Predictions of a model fitted to DFT for known or invented materials (not simulated directly).

Calculations on the Br(S) defect in Nb₂PS₁₀ (space group P2₁2₁2, No. 18) (under the most favorable growth conditions for the defect) with ML-r2SCAN+rVV10 with HSE06 band edges (remark: further charges may be stable) yield a formation energy with Fermi level at valence band top (charge 0) of 1.84 eV. Calculations on Bi₃VBaO₈ (space group P2₁, No. 4) (absolute temperature 300 K) with ML-r²SCAN yield a heat capacity weighted anharmonic linewidth percent of frequency of 5.66.